Machine-learning estimates, not calculations

estimated HSE06 predicts that interstitial O with interstitial N as its nearest neighbour in alpha-quartz SiO2 (space group P3221) (remark: shallow levels aren't counted) has a position of the 0/-1 level above the VBM of 4.05 eV. estimated HSE06 gives the P-on-Ga substitution next to substitutional F on the N site in wurtzite GaN (remark: shallow levels aren't counted) a +2/0 level, VBM-referenced of 2.76 eV. ML-HSE06 gives the P_Al substitutional defect and Cl on the O sublattice on neighbouring sites in sapphire (Al2O3) (remark: shallow levels aren't counted) a transition level above valence band (+1/-1) of 5.52 eV. ML-HSE06 gives Mo on Ga's site next to a vacancy of Ga in beta-Ga2O3 (space group C2/m) (remark: shallow levels aren't counted) a position of the +2/+1 level above the VBM of 0.95 eV.